The numbers that follow are not calculations or measurements: all are machine-learned estimates of what the specified method would give. Some random noise has been added.

System: a single Mo atom replacing W paired with Na on the W sublattice at nearest-neighbour distance in WSe₂ monolayer (remark: all defects neutral); functional: estimated HSE06; defect-pair binding energy: about 1.0 eV.
Estimated defect-defect binding energy for substitutional Se on the S site and Ba occupying one W site in adjacent positions in the WS₂ monolayer lattice (remark: all defects neutral) (estimated HSE06): about 0.3 eV.
For Cl_i-Na_i in cuprite Cu2O, estimated HSE06 gives the complex binding energy (neutral pair from neutral constituents, positive = bound) as 2.1 eV.
In this work, the pairing energy (energy released on pairing) for neutral defects for ruthenium on the aluminum site paired with sulfur on the oxygen site in corundum (Al2O3) at the estimated HSE06 level is about 1.3 eV.
Method: estimated HSE06; property: pair binding energy for neutral defects (positive if bound); structure: Al on the Ti site adjacent to Ge on the Ti site (AlTi–GeTi) in anatase titanium dioxide (No. 141); value: 0.8 eV.
If you need the E<sub>bind</sub> (positive = bound) for neutral pair from neutral constituents for a complex of Sr replacing La and a Li interstitial defect in rhombohedral LaAlO<sub>3</sub> (R-3c), estimated HSE06 gives 4.9 eV.
